Within ML-r2SCAN and r2SCAN+rVV10, K3AcNp2S6 [C2/m] is found to have a static relative permittivity of 12.
Mg3Al4In4Te2C4S3 [P21] was studied in ML-r²SCAN, where its static relative permittivity equals 15.
hexagonal Lu<sub>8</sub>Sn<sub>4</sub>Te<sub>5</sub>O<sub>15</sub> [P6<sub>3</sub>mc] was studied in ML-r²SCAN, where its static relative permittivity equals 18.
trigonal BaAl<sub>2</sub>Ge<sub>2</sub>O<sub>8</sub> [P-3] was studied in ML-r²SCAN, where its static relative permittivity equals 7.
monoclinic C<sub>10</sub>H<sub>6</sub>O<sub>4</sub> [P2<sub>1</sub>/c] was studied in ML-HSE06, where its static relative permittivity equals 4.5.
HfGeO4 [P6422] was studied in ML-PBE0, where its static relative permittivity equals 8.
Tm2ZrO5 [C2/m] was studied in ML-r2SCAN0, where its static relative permittivity equals 15.
triclinic Mn<sub>5</sub>Cr(PO<sub>4</sub>)<sub>6</sub> [P1] was studied in ML-r2SCAN+U and HSE06, where its static relative permittivity equals 9.
Na3AlS3 [P21/c] was studied in ML-r²SCAN, where its static relative permittivity equals 9.
Within ML-r2SCAN and PBEsol, rhombohedral Sr<sub>3</sub>Al<sub>2</sub>O<sub>6</sub> [R-3c] is found to have a static relative permittivity of 12.
Within ML-HSE06, cubic Sr<sub>2</sub>NdSbO<sub>6</sub> [Fm-3m] is found to have a static relative permittivity of 29.
TiGeWO6 [R-3] was studied in ML-r2SCANh, where its static relative permittivity equals 44.